At the ML-r2SCAN meta-GGA level, rhombohedral Ho6RuRh2Pt (R3) shows a colour CIELAB (L*) of 76.4.

According to ML-r2SCAN meta-GGA, Ac3Mg3IrPd2 (P31m) has a colour CIELAB (L*) of 77.6.